Estimated by a model fitted to DFT

- wurtzite GaN, one F atom in an interstitial position next to Cu on the Ga sublattice: ML-predicted HSE06 complex binding energy, Cu_Ga(-2) + F_i(-1) → Cu_Ga–F_i(-3) -0.76 eV
- monoclinic Ga2O3, Cu on Ga's site next to interstitial Ga: estimated HSE06 binding energy (positive if they attract) (between neutral defects) 6.57 eV
- 4H-SiC, first-neighbour pair formed by substitutional Al on the Si site and one Ni atom in place of a host Si atom: ML-predicted HSE06 binding energy for E_F pinned at mid-gap -0.41 eV
- alpha-Al2O3, complex of Be in place of one Al atom and substitutional C on the O sublattice: ML-HSE06 energy lowering upon pairing, Be_Al(-1) + C_O(-2) → Be_Al–C_O(-3) -0.69 eV
- ferroelectric orthorhombic HfO2, W on Hf's site next to interstitial Co: surrogate HSE06 binding energy (positive if they attract) (W_Hf(-1) + Co_i(0) → W_Hf–Co_i(-1)) 0.89 eV
- alpha-quartz SiO2 (space group P3221), Al on Si's site next to N on O's site: estimated HSE06 binding energy (attraction positive) for Al_Si(+1) + N_O(+1) → Al_Si–N_O(+2) 2.66 eV